Predictions of a model fitted to DFT for possibly hypothetical materials:

Sr$_{3}$Pd$_{7}$B$_{2}$ (space group R-3m) by ML-r2SCAN => bulk modulus K 101 GPa